Approximate values: calculated results with some random noise added.

Next is the Au(Os) alloy at 900 K, where approximate r2SCAN puts the minimum segregation energy at about 0.1 eV.
Going by approximate HSE06, the binding energy for neutral pair from neutral constituents (> 0 is attractive) for the Ga–Ga complex (Ga_Al–Ga_Al) in theta-Al2O3 should be -0.12 eV.
The metastable (4-/5-) transition level below the conduction band obtained with approximate HSE06 for the Zn–C complex (Zn_Al–C_Al) in alpha-Al2O3 is 0.8 eV.
Evaluating the free energy of solute segregation to grain boundaries for the Ru(Sr) alloy at 400 K with approximate r2SCAN gives about -1.1 eV.
With the approximate r²SCAN+rVV10 with HSE06 band edges functional, the Ec − EF at the interface for a Mo5Ge3(110)/Si2CN4(100) stack (remark: this method failed a lab check: a barrier's change between two metals on one substrate) works out to about 2.9 eV.
The Ec − EF at the interface for Cu(111) on WO3(010) (monoclinic tungsten trioxide structure), according to approximate r²SCAN+rVV10 with HSE06 band edges, is about -0.46 eV.
In this work, the E_rel (lowest found at r = 5.02 Å, q = +1, zero at the nearest pair) for the vacancy–Al complex (Vac_O–Al_Zr) in monoclinic ZrO2 at the approximate r2SCAN level is 0.70 eV.
What does approximate HSE06 give for the energy on the substitutional site in the interior of Si relative to the main interface site of P in place of Ge or Si at the interface of Si0.5Ge0.5 on Si(001) (1.69×10¹⁴ per cm²) (remark: the alloy is an ordered stand-in)? about 0.02 eV.
For a ScOBr/HfS2 heterobilayer (remark: this method failed a lab check: barrier for holes), we find the approximate r²SCAN+rVV10 with HSE06 band edges valence band lineup (HfS2 measured from ScOBr) to be about 1.46 eV.
We report the approximate r2SCAN maximum saddle-point energy of jumps in which the solute moves for vacancy-mediated F diffusion on the O sublattice in β-Ga2O3 (charge state +1) as about 2.7 eV.
Q: What is the approximate r²SCAN+rVV10 with HSE06 band edges conduction band lineup (Ba2ZnN2 measured from PbTiO3) for tetragonal PbTiO3(100) with a Ba2ZnN2(101) overlayer? A: about 0.22 eV.
